Machine-learning estimates, not calculations

According to ML-estimated r²SCAN+rVV10, a Ba$_{2}$Nb$_{5}$O$_{9}$(001)/YAg(100) junction has a W$_{sep}$ of 2.2 J/m2. At the ML-estimated r²SCAN+rVV10 level, a TaSb$_{2}$(001)/Ti$_{3}$Al(0001) junction shows a W$_{sep}$ of 3.6 J/m2. According to ML-estimated r²SCAN+rVV10, a TmAu(111)/SrHg(111) junction has a W$_{sep}$ of 1.8 J/m2. According to ML-estimated r²SCAN+rVV10, P-3m1 Ag2F(10-10) on P4/mmm CoPt(100) has a W$_{sep}$ of 2.2 J/m2.